Surrogate-model predictions

{"compound": "HfZrO4", "space_group": "Pc", "system": "As_O-Be_Zr pair, an ordered alloy", "method": "ML-estimated HSE06", "remark": "shallow levels aren't counted", "+1/-1 level, VBM-referenced [eV]": 2.92}
{"compound": "polar orthorhombic HfO2", "system": "substitutional Ba on the Hf site and a single Li atom replacing Hf on neighbouring sites", "method": "surrogate HSE06", "remark": "shallow levels aren't counted", "0/-1 ionization level above the VBM [eV]": 1.11}
{"compound": "bixbyite In2O3", "system": "Sn atom occupying an In site beside As in place of one In atom", "method": "estimated HSE06", "remark": "shallow levels aren't counted", "ε(+3/+1) measured down from the conduction band edge [eV]": 0.64}
{"compound": "quartz (SiO2)", "space_group": "P3221", "system": "nearest-neighbor pair of As on the O site and Al replacing a Si atom", "method": "ML-HSE06", "remark": "shallow levels aren't counted", "transition level above valence band (0/-1) [eV]": 4.13}
{"compound": "C", "space_group": "Fd-3m", "system": "vanadium (V, which isn't a vacancy) on C's site next to interstitial H", "method": "estimated DFT-HSE06", "binding energy of the complex (Fermi level in the middle of the gap, energy released on pairing) [eV]": 1.9}
{"compound": "zinc-blende SiGe", "space_group": "F-43m", "system": "Pd on the Si sublattice and P on the Ge sublattice side by side, an ordered alloy", "method": "ML-HSE06", "remark": "shallow levels aren't counted", "0/-1 thermodynamic level (from VBM) [eV]": 0.66}
{"compound": "monoclinic ZrO2", "system": "Cl_O substitutional defect with the Hf_Zr substitutional defect as its nearest neighbour", "method": "estimated HSE06", "remark": "shallow levels aren't counted", "thermodynamic +3/+1 level above the valence band [eV]": 0.53}
{"compound": "silicon", "system": "nearest-neighbour pair of a single As atom replacing Si and the Co_i defect", "method": "estimated HSE06", "binding energy for As_Si(+1) + Co_i(0) + e⁻ → As_Si–Co_i(0) [eV]": 0.22}
{"compound": "germanium", "system": "P on Ge's site next to interstitial Li", "method": "ML-predicted HSE06", "binding energy (positive if they attract) (between neutral defects) [eV]": 0.02}
{"compound": "zinc-blende GaP", "system": "single Cu interstitial in the first coordination shell of an interstitial O atom", "method": "surrogate HSE06", "fixed-charge binding energy for Cu_i(-1) + O_i(0) → Cu_i–O_i(-1) [eV]": 0.28}
{"compound": "tungstenite (WS2)", "space_group": "P63/mmc", "system": "nearest-neighbour configuration of a single Co interstitial and substitutional C on the W site", "method": "ML-predicted HSE06", "binding energy associated with C_W(-2) + Co_i(+1) → C_W–Co_i(-1) [eV]": 1.69}
{"compound": "crystalline InGaZnO4, with Ga and Zn ordered in rows", "system": "Cd on Ga's site next to interstitial O", "method": "ML-estimated HSE06", "remark": "shallow levels aren't counted", "ε(+1/0) referenced to the valence band edge [eV]": 0.36}